Formula & Theory & Remark & Mass density ρm [g/cc] \\
\hline
a-Fe4Zn & ML-r²SCAN & a learned potential made the glass & 7.63 \\